Estimates from a network trained on simulations for known or invented materials

With ML-r²SCAN, we obtain for a-HfSiO₄ covered by crystalline ZrTiN₂ (remark: a learned potential made the glass; this method failed a lab check) an effective work function of 3.78 eV.
Calculations on a-Al₂O₃ covered by crystalline Zr₃HfN₄, with 7 interfacial O atoms per nm² with ML-r²SCAN (remark: a learned potential made the glass; this method failed a lab check) yield an effective work function of 4.79 eV.
With ML-r²SCAN, we obtain for a-Al₂O₃ covered by AgSc (remark: a learned potential made the glass; this method failed a lab check) an effective work function of 3.47 eV.
Calculations on a-SiO₂ covered by PbPt with ML-r²SCAN (remark: a learned potential made the glass; this method failed a lab check) yield an effective work function of 3.85 eV.
With ML-r²SCAN, we obtain for a-HfSiO₄ covered by Os₃Ta (remark: a learned potential made the glass; this method failed a lab check) an effective work function of 4.49 eV.
With ML-r²SCAN, we obtain for a-ZrO₂ covered by Be₃Ru (remark: a learned potential made the glass; this method failed a lab check) an effective work function of 3.76 eV.
With ML-r²SCAN, we obtain for a-SiO₂ covered by NbPt (remark: a learned potential made the glass; this method failed a lab check) an effective work function of 4.32 eV.
With ML-r²SCAN, we obtain for a-ZrO₂ covered by largely disordered La₃Mo (remark: a learned potential made the glass; this method failed a lab check) an effective work function of 3.51 eV.